These calculated values have been blurred a little, so none is exact

Compound  Space group  System  Method  Remark  Result
monoclinic HfO2  -  nearest-neighbor pair of silicon on the hafnium site and fluorine substituting for oxygen  approximate HSE06  -  binding energy (positive if they attract) (Fermi level at mid-gap) 0.57 eV
hafnon, HfSiO4  -  substitutional Y on the Hf site as a nearest neighbour of the F-on-O substitution  approximate HSE06  the host may rearrange around F_O–Y_Hf(-2); the host may rearrange around F_O(-1)  energy gain upon F_O(-1) + Y_Hf(-1) → F_O–Y_Hf(-2) -0.06 eV
monoclinic ZrO2  P21/c  one Ca atom in place of a host Zr atom as a nearest neighbour of Ta substituting for Zr  approximate HSE06  -  pair binding energy at total charge -2 -0.23 eV
zinc-blende GaAs  -  complex of In at a Ga site and the As vacancy  approximate HSE06  v_As can rearrange into a lower defect  binding energy of the complex formed via In_Ga(0) + v_As(-1) → In_Ga–v_As(-1) 0.09 eV
bulk 2H-WSe2  -  Ta_W-H_i complex  approximate HSE06  -  binding energy (Fermi level at the valence band's top) 0.79 eV
germanium  -  single Si atom replacing Ge immediately neighbouring N occupying one Ge site  approximate HSE06  -  binding energy with pair and constituents neutral 0.47 eV
hexagonal La2O3  P-3m1  Al_La-H_i complex  approximate HSE06  -  binding energy, neutral complex from neutral partners 1.76 eV
2H-MoS2  P63/mmc  Re_Mo-V_Mo complex  approximate HSE06  the donor level of Re_Mo is probably too deep  neutral binding energy 1.33 eV
cubic BAs  F-43m  substitutional silicon on the arsenic sublattice paired with a boron vacancy  approximate HSE06  -  Fermi-level-dependent binding energy at the valence band's top 1.17 eV
bixbyite Y2O3  -  vacancy on the O sublattice in the first coordination shell of the Si-on-Y substitution  approximate HSE06  -  association energy for Si_Y(+1) + v_O(0) → Si_Y–v_O(+1) 0.29 eV
wurtzite GaN  P63mc  complex of Be at an interstitial site and As on the N sublattice at nearest-neighbour separation  approximate HSE06  -  energy lowering upon pairing, As_N(0) + Be_i(+2) → As_N–Be_i(+2) -0.42 eV
β-Ga2O3  -  substitutional C on the O sublattice paired with a F atom occupying an O site  approximate HSE06  -  binding energy of the +1 complex -0.23 eV
rhombohedral LaAlO3  R-3c  Mg at a site normally held by Al in the first coordination shell of Sr at a site normally held by La  approximate HSE06  the host may rearrange around Mg_Al–Sr_La(+1)  energy released by the reaction Mg_Al(+1) + Sr_La(0) → Mg_Al–Sr_La(+1) 0.68 eV
SiGe, ordered as zinc blende (the real alloy is random)  -  nearest-neighbor pair of a fluorine atom at an interstitial site and tin in place of one germanium atom  approximate HSE06  Sn_Ge(0) can rearrange into a lower defect; F_i can rearrange into a lower defect  energy gain upon Sn_Ge(0) + F_i(-1) → Sn_Ge–F_i(-1) 0.14 eV
ZnTe  F-43m  vacancy on the Zn site beside a vacancy on the Te site  approximate HSE06  v_Te can rearrange into a lower defect  binding energy for all-neutral constituents 2.83 eV
MgO  Fm-3m  substitutional Na on the Mg sublattice beside substitutional N on the O sublattice  approximate HSE06  -  reaction energy gain for N_O(+3) + Na_Mg(0) → N_O–Na_Mg(+3) 2.18 eV